Estimates for ideal, clean interfaces

Task: estimate the ML-estimated r²SCAN+rVV10 result for TiSi2(111) (C54 type) covered by Sn(100) (remark: this method has passed no lab check, and failed one on pairs that react).
Answer: interfacial work of separation 1.11 J/m^2